Predictions of a model fitted to DFT for materials that may not exist (not calculations):

Calculations on Ba$_3$O$_4$ (space group P4$_2$/mbc, tetragonal) with ML-r2SCAN meta-GGA yield an electron effective mass of 0.77 electron masses.

With ML-HSE06 with spin-orbit coupling where it matters, over all directions, we obtain for CaCd$_2$O$_3$ (space group Cmc2$_1$, orthorhombic) an electron effective mass of 0.30 electron masses.

Calculations on C$_{14}$H$_9$BrOS (space group P2$_1$, monoclinic) with ML-r2SCAN+rVV10 yield an electron effective mass of 5.8 electron masses.

Calculations on CsMgPdF$_6$ (space group Imma, orthorhombic) with ML-r2SCAN meta-GGA yield an electron effective mass of 4.1 electron masses.

With ML-r2SCAN meta-GGA, we obtain for Rb$_4$Hf$_4$SnO$_{12}$ (space group Cm, monoclinic) an electron effective mass of 0.60 electron masses.

Calculations on Na$_3$MgHgF$_7$ (space group P2$_1$, monoclinic) with ML-r2SCAN+U yield an electron effective mass of 0.77 electron masses.

Calculations on Mg$_6$Sb$_2$Te$_3$ (space group I-4m2, tetragonal) with ML-r2SCAN+rVV10 yield an electron effective mass of 0.276 electron masses.

With ML-r2SCAN meta-GGA, we obtain for Na$_3$PoF (space group Pm-3m, cubic) an electron effective mass of 0.188 electron masses.

Calculations on Tl$_3$LiCaTeO$_6$ (space group P2$_1$/c, monoclinic) with ML-r2SCAN+U yield an electron effective mass of 0.56 electron masses.

With ML-r2SCAN+rVV10, we obtain for SrMnSn$_2$Se$_4$ (space group Cmcm, orthorhombic) an electron effective mass of 0.46 electron masses.

With ML-r2SCAN meta-GGA, we obtain for Sn(AsO4)F (space group Pnma) an electron effective mass of 0.41 electron masses.

With ML-r2SCAN+rVV10, we obtain for RbBiTl$_2$Br$_6$ (space group I-42m, tetragonal) an electron effective mass of 0.87 electron masses.

With ML-r2SCAN+rVV10, we obtain for SnCN$_2$ (space group Pnma, orthorhombic) an electron effective mass of 0.63 electron masses.

Calculations on MgMnCr$_4$O$_8$ (space group F-43m, cubic) with ML-r2SCAN+U yield an electron effective mass of 1.12 electron masses.

With ML-r2SCAN meta-GGA, we obtain for BaSr7Ti8O24 (space group Pm-3m) an electron effective mass of 0.71 electron masses.

With ML-r2SCAN+rVV10, we obtain for RbFr2BiCl6 (space group R3) an electron effective mass of 1.65 electron masses.